Properties predicted by machine learning (not first-principles results)

Q: What does ML-r2SCAN+rVV10 with HSE06 band edges give for nitrogen at the selenium position (N_{Se}) in Cd₂Be₃Se₅ (cadmium beryllium selenide) (C2) (growth conditions giving the lowest defect formation energy) (remark: further charges may be stable)?
A: The defect formation energy at mid-gap is 1.84 eV.

Q: What does ML-r2SCAN with HSE06 band edges give for a potassium vacancy (V_{K}) in K₂BaMo₂O₈ (potassium barium molybdenum oxide) (R3̄m) (growth conditions giving the lowest defect formation energy) (remark: further charges may be stable)?
A: The defect formation energy at mid-gap is 0.27 eV.

Task: estimate the ML-r²SCAN result for BGO (bismuth germanate).
Answer: estimated E_gap 4.23 eV

Q: What does ML-r2SCAN+rVV10 give for the CoSi₂(111)–1L-Sb₂Te₃ interface?
A: The unrelaxed work of adhesion is 0.66 J/m2.

Task: estimate the ML-r²SCAN result for Sr₇CaTa₃₂O₈₈ (strontium calcium tantalum oxide) (P312) (remark: without LO-TO splitting).
Answer: maximum zone-center phonon frequency (no LO-TO splitting) 932 cm^-1

Task: estimate the ML-HSE06 + SOC result for GaAs0.625Sb0.375/AlP on InP(001) (remark: this method failed a lab check).
Answer: conduction-band offset (second layer minus the first layer) -0.16 eV

Task: estimate the ML-r2SCAN+rVV10 result for HgZnBr₄ (mercury zinc bromide) (I4₁/a).
Answer: estimated E_gap 2.20 eV

Task: estimate the ML-HSE06+D3 result for AlAgSi₂P₄ (I4̄2m).
Answer: ε(0) 10.4

Q: What does ML-HSE give for RaSi2S5 (I-42d)?
A: The estimated E_gap is 4.10 eV.

Q: What does ML-r2SCAN+rVV10 give for the Ir(110)–1L-GeS interface?
A: The unrelaxed work of adhesion is 4.23 J/m2.

Task: estimate the ML-r²SCAN result for the (112̄0) facet of Al₂Rh₃Sb₂ (aluminum rhodium antimonide) (R3m).
Answer: r²SCAN adsorption energy of H -0.32 eV

Task: estimate the ML-r²SCAN result for BCo₄Bi₃ (R3̄m).
Answer: modulus of rigidity 22.4 GPa

Task: estimate the ML-r2SCAN+rVV10 result for C₈H₈Ag₂N₄O₅Se (P1̄).
Answer: effective mass of holes 7.2 m0

Q: What does ML-r2SCAN+rVV10 give for K₃OI(100) grown on CdTe(100) (remark: this method failed a lab check)?
A: The ideal work of separation (W_sep) is 1.04 J/m2.

Task: estimate the ML-r²SCAN result for the (310) facet of CaBe₂Se₃ (calcium beryllium selenide) (Cmc2₁).
Answer: surface energy σ 0.42 J/m2

Task: estimate the ML-HSE result for the (100) facet of Cs₂SCl₆ (Fm3̄m) (from the bulk band edges).
Answer: ionization energy 6.18 eV